Surrogate-model predictions

Task: estimate the ML-predicted r2SCAN+rVV10 result for cubic LaMg2(100) on top of tetragonal calcium hydride bromide (001) (remark: this method failed a lab check: work of separation).
Answer: interfacial work of separation 0.3 J/m2

Task: estimate the ML-predicted r2SCAN+rVV10 result for orthorhombic ruthenium diboride (110) on top of gallium selenide (0001) [P6_3/mmc] (remark: this method failed a lab check: work of separation).
Answer: interfacial work of separation 0.4 J/m2

Q: What does ML-predicted r2SCAN+rVV10 give for cubic zinc sulfide (111)B on top of hexagonal boron nitride (0001)?
A: The interfacial work of separation is 0.4 J/m2.

Task: estimate the ML-predicted r2SCAN+rVV10 result for cubic tin telluride (110) on top of orthorhombic yttrium scandate (100).
Answer: interfacial work of separation 0.7 J/m2